At the ML-r2SCAN shifted to the HSE06 gap level, CuB2S4O16 [P-1] shows a direct absorption onset at α = 10 μm⁻¹ of 6.62 eV.
At the ML-r2SCAN shifted to the HSE06 gap+SOC level, PbGa$_{2}$Cl$_{8}$ [C2/m] shows a direct absorption onset at α = 10 μm⁻¹ of 4.76 eV.
According to ML-r2SCAN+rVV10 shifted to the HSE06 gap, CdScInSe$_{3}$S [P1] has a direct absorption onset at α = 10 μm⁻¹ of 3.09 eV.
According to ML-r2SCAN+U shifted to the HSE06 gap, LaFe8CuO14 [Pm] has a direct absorption onset at α = 10 μm⁻¹ of 2.55 eV.
At the ML-r2SCAN shifted to the HSE06 gap level, Sr$_{3}$Sn$_{2}$O$_{7}$ [I4/mmm] shows a direct absorption onset at α = 10 μm⁻¹ of 5.33 eV.
At the ML-r2SCAN+rVV10 shifted to the HSE06 gap level, Cs4CaHgGe2Cl12 [Fm-3m] shows a direct absorption onset at α = 10 μm⁻¹ of 3.09 eV.
According to ML-r2SCAN+rVV10 shifted to the HSE06 gap, C$_{12}$H$_{11}$ClBr$_{4}$O$_{2}$ [P$\bar{1}$] has a direct absorption onset at α = 10 μm⁻¹ of 4.70 eV.
At the ML-r2SCAN shifted to the HSE06 gap level, Rb$_{2}$LiCrH$_{6}$ [P$\bar{3}$m1] shows a direct absorption onset at α = 10 μm⁻¹ of 5.87 eV.